The numbers that follow are not calculations or measurements: all are machine-learned estimates of what the specified method would give. Some random noise has been added.

Checked the surrogate r2SCAN+rVV10 work of separation (relaxed separated slabs minus the joined interface, per unit area, with the impurity on its preferred side) for Mg(0001) bonded to YSi(010) (CrB structure) with 3.1e14 B atoms per square centimetre in between (remark: this method has passed no lab check, and failed one on pairs that react) and got 1.9 J/m².
Note on the Cu(111)-on-B-ended aluminium diboride-type TaB2(0001) interface carrying B impurities at 8.1e14 cm⁻² (remark: this method has passed no lab check, and failed one on pairs that react): work of separation (relaxed, with the impurity staying on whichever surface gives the lower energy) with surrogate r2SCAN+rVV10 is 2.0 J/m2.
System: the Pt(111)/LiNbO3(11-20) (lithium niobate structure) interface after the addition of an amount of C equivalent to 1/4 ML (remark: not checked against measurements); functional: surrogate r2SCAN; relaxed interfacial work of separation: 0.49 J/m².
The surrogate r2SCAN+rVV10 data give the relaxed work of separation (impurity left on the energetically preferred surface) for the W(110)/rock salt-type TiN(110) interface with 9.9e14 atoms/cm² of C (remark: this method has passed no lab check, and failed one on pairs that react) as 3.6 J/m².
Within surrogate r2SCAN, the interfacial work of separation (both surfaces relaxed, impurity retained by the one that binds it more strongly) for Ag(111) in contact with VSi2(11-21) (C40 structure) across an interface containing a sheet density of 1.1e15 S atoms per cm² (remark: not checked against measurements) comes to about 0.5 J/m2.
For reference, the surrogate r2SCAN+rVV10 relaxed work of adhesion for W(110) deposited over F at an areal density of 4.9 nm^-2 on SrO-ended SrTiO3(001) (cubic perovskite structure) (remark: this method failed a lab check: a work of adhesion's change between two substrates) is 1.33 J/m2.
Surrogate r2SCAN+rVV10 | Ag(111) bonded to SiO2(111) (α-cristobalite structure) with 1.1e15 atoms/cm² of B in between (remark: this method failed a lab check: a work of adhesion's change between two substrates) | relaxed adhesion energy (work per area to split the interface, minimized over which surface keeps the impurity) | 0.6 J/m2
The predicted film-substrate work of separation (including relaxation, with the impurity remaining on the surface where it is more stable) for the Sn(100)/Nb-ended Nb2AlC(0001) (211 MAX structure) boundary decorated with 5.0 atoms of Si per square nanometre (remark: this method has passed no lab check, and failed one on pairs that react), using surrogate r2SCAN+rVV10, is 2.2 J/m2.
The surrogate r2SCAN number for the work of adhesion (energy per area to part the interface into relaxed surfaces, leaving the impurity where the energy is lower) of Bi(0001) on fluorite-type CoSi2(110) with 3.3 atoms of H per square nanometre where the two meet (remark: not checked against measurements) is 0.54 J/m².
The surrogate r2SCAN+rVV10 result for the relaxed adhesion energy (work per area to split the interface, minimized over which surface keeps the impurity) of the Ga(010)/FeSi-type CoSi(001) interface after the addition of Cl at a dose of 6.3e14 cm^-2 (remark: this method has passed no lab check, and failed one on pairs that react) is 1.21 J/m2.
The table lists the surrogate r2SCAN work of separation after relaxation for the NiAl(110)/WSi-ended W5Si3(110) (W5Si3 structure) interface after the addition of B at an areal density of 6.0 nm^-2 (remark: not checked against measurements) as about 2.7 J/m².
With exchange and correlation described by surrogate r2SCAN, the relaxed separation work (lower of the values for leaving the impurity on the film or on the substrate) for B-ended aluminium diboride-type ZrB2(0001) covered first with 11.5 O atoms per square nanometre and then with Na(110) (remark: not checked against measurements) is 1.8 J/m2.
Within surrogate r2SCAN, the interfacial work of separation (both surfaces relaxed, impurity retained by the one that binds it more strongly) for a film of Cu(001) on zircon-type HfSiO4(101) with Cl at a coverage of 0.83 ML at the interface (remark: not checked against measurements) comes to 0.4 J/m2.
System: a layer of Cu(111) on a substrate of BaO-ended BaZrO3(001) (cubic perovskite structure) with 5.7 S atoms per square nanometre sandwiched between them (remark: this method failed a lab check: a work of adhesion's change between two substrates); functional: surrogate r2SCAN+rVV10; relaxed separation work: 0.7 J/m².
The surrogate r2SCAN+rVV10 functional places the relaxed work of separation (cost per unit area of detaching the film, with the impurity on the more favourable face) for Re(0001) deposited over F at an areal density of 6.7 nm^-2 on tetragonal zirconia-type HfO2(101) (remark: this method failed a lab check: a work of adhesion's change between two substrates) at about 1.50 J/m².
The surrogate r2SCAN+rVV10 data give the work of separation (relaxed, with the impurity staying on whichever surface gives the lower energy) for the Nb(110)/rock salt-type LiF(110) boundary decorated with 6.0 F atoms per square nanometre (remark: this method failed a lab check: a work of adhesion's change between two substrates) as 0.4 J/m2.
This section concerns an interface holding 1.3e15 O atoms per square centimetre between Nb(110) and zircon-type HfSiO4(101) (remark: not checked against measurements), whose work of adhesion (energy per area to part the interface into relaxed surfaces, leaving the impurity where the energy is lower) in surrogate r2SCAN is 0.9 J/m².
